Estimates for ideal, clean interfaces

Within surrogate r2SCAN+rVV10, the Pm$\bar{3}$m FeRh (100)/R$\bar{3}$m NaInS$_{2}$ (10$\bar{1}$4) interface (remark: this method failed a lab check: work of separation) is found to have a work of separation W$_{sep}$ of 1.95 J/m2.
the Cmcm YSi (001)/Fm$\bar{3}$m Pd (100) interface was studied in surrogate r2SCAN+rVV10, where its work of separation W$_{sep}$ equals 3.91 J/m2.